Na on O-terminated diamond(110) by ML-DFT (r2SCAN) -> γ_int 0.2 J m-2
ZrCr₂ contact on Ge(100) by ML-DFT (r2SCAN) -> γ_int -0.1 J m-2
ScPt contact on CdTe(110) by ML-DFT (r2SCAN) -> γ_int 0.3 J m-2
Ni contact on α-Ga₂O₃(0001) by ML-DFT (r2SCAN) -> γ_int 2.0 J m-2
NbRh contact on BeTe(110) by ML-DFT (r2SCAN) -> γ_int 0.8 J m-2
Ti3Pd5 on Si(110) by ML-DFT (r2SCAN) -> γ_int -0.1 J m-2
Ti₅Si₃ contact on BeTe(110) by ML-DFT (r2SCAN) -> γ_int 1.0 J m-2
Mg₂Au contact on 3C-SiC(100) by ML-DFT (r2SCAN) -> γ_int 1.7 J m-2